According to ML-DD-RSH-CAM, F vacancy in RaSrAg2Te2F2 in P21/m (remark: further charges may be stable) has a (0/−1) level relative to the valence band maximum of 2.74 eV.

At the ML-r²SCAN with HSE06 band edges level, a Fe monovacancy in triclinic FeAs4 in P-1 (remark: further charges may be stable) shows a (0/−1) level relative to the valence band maximum of 0.69 eV.